Surrogate-model predictions

Crystal & Functional & Ideal work of separation (W_sep) [J/m²] \\
\hline
ThNi2 (0001) (P6/mmm) grown on TiSi2 (001) (Cmcm) & ML-predicted r2SCAN+rVV10 & 4.42 \\